Surrogate-model predictions

## Fm-3m Mg2Si(111) on P63/mmc WSe2(0001)
ML-predicted r2SCAN+rVV10 results
work of separation (WoS): 0.5 J/m²

## Cmmm Ta5B6(111) on I41md NbP(103)
ML-predicted r2SCAN+rVV10 results
work of separation (WoS): 3.2 J/m²

## cubic NbRh3 (110)/orthorhombic AlInN2 (100) [wurtzite (11-20)] junction
ML-predicted r2SCAN+rVV10 results
remark: this method failed a lab check: work of separation
work of separation (WoS): 3.2 J/m²

## cubic VIr3 (110)/rhombohedral RbLaS2 (0001) junction
ML-predicted r2SCAN+rVV10 results
remark: this method failed a lab check: work of separation
work of separation (WoS): 0.4 J/m²

## cubic Ge (110)/trigonal Mg3Sb2 (0001) junction
ML-predicted r2SCAN+rVV10 results
work of separation (WoS): 1.1 J/m²

## cubic CsBr (110)/TiO2 (101) [I41/amd] junction
ML-predicted r2SCAN+rVV10 results
work of separation (WoS): 0.4 J/m²

## hexagonal Ru (10-10)/hexagonal Os (0001) junction
ML-predicted r2SCAN+rVV10 results
work of separation (WoS): 6 J/m²

## P63/mcm Zr5Si3(0001) on P-3m1 Co2AlSi2(0001)
ML-predicted r2SCAN+rVV10 results
work of separation (WoS): 3.5 J/m²